Properties predicted by machine learning (not simulated directly).

ML-r²SCAN+rVV10 run on hexagonal CdS (10-10)/CoSn2 (101), lattice match 3 (remark: this method failed a lab check) finished: work per unit area to separate the interface into two free surfaces = 0.7 J/m^2
ML-r²SCAN+rVV10 run on R-3m NaLuS2(10-14) on P-1 Te3SeO8(001) (remark: this method failed a lab check) finished: work per unit area to separate the interface into two free surfaces = 0.5 J/m^2
ML-r²SCAN+rVV10 run on PtSe2 (0001)/Zr2InN (10-10), lattice match 4 (remark: this method failed a lab check) finished: work per unit area to separate the interface into two free surfaces = 1.0 J/m^2
ML-r²SCAN+rVV10 run on CoSi (110)/LaRh (010) (remark: this method failed a lab check) finished: work per unit area to separate the interface into two free surfaces = 2.5 J/m^2
ML-r²SCAN+rVV10 run on Ni3B (010)/trigonal Si3N4 (10-10) (remark: this method failed a lab check) finished: work per unit area to separate the interface into two free surfaces = 3.3 J/m^2
ML-r²SCAN+rVV10 run on MnGa (110)/Rb2S (111) (remark: this method failed a lab check) finished: work per unit area to separate the interface into two free surfaces = 0.4 J/m^2
ML-r²SCAN+rVV10 run on KMgF3 (100)/Ag2GeO3 (001) (remark: this method failed a lab check) finished: work per unit area to separate the interface into two free surfaces = 0.8 J/m^2
ML-r²SCAN+rVV10 run on NbP (101)/TiO2 (110) (P42/mnm) (remark: this method failed a lab check) finished: work per unit area to separate the interface into two free surfaces = 1.4 J/m^2
ML-r²SCAN+rVV10 run on HfN (100)/cubic C (100), lattice match 2 (remark: this method failed a lab check) finished: work per unit area to separate the interface into two free surfaces = 4.0 J/m^2
ML-r²SCAN+rVV10 run on I4/mmm Bi2O2Se(112) on R-3m KErTe2(0001) (remark: this method failed a lab check) finished: work per unit area to separate the interface into two free surfaces = 0.6 J/m^2
ML-r²SCAN+rVV10 run on Fd-3m Ca2Nb2O7(110) on Pm-3m LaAlO3(110) (remark: this method failed a lab check) finished: work per unit area to separate the interface into two free surfaces = 1.1 J/m^2
ML-r²SCAN+rVV10 run on P6/mmm ZrB2(10-11) on I4/mmm Ba2ZrS4(001) (remark: this method failed a lab check) finished: work per unit area to separate the interface into two free surfaces = 1.2 J/m^2
ML-r²SCAN+rVV10 run on SnO2 (110)/Sr4P2O (101) (remark: this method failed a lab check) finished: work per unit area to separate the interface into two free surfaces = 1.6 J/m^2
ML-r²SCAN+rVV10 run on Ni3P (101)/NbO (100) (remark: this method failed a lab check) finished: work per unit area to separate the interface into two free surfaces = 4.1 J/m^2
ML-r²SCAN+rVV10 run on SmRh (100)/CaIn2P2 (0001) (remark: this method failed a lab check) finished: work per unit area to separate the interface into two free surfaces = 3.0 J/m^2
ML-r²SCAN+rVV10 run on K2Te (111)/AlInN2 (010) [wurtzite (10-10)] (remark: this method failed a lab check) finished: work per unit area to separate the interface into two free surfaces = 0.7 J/m^2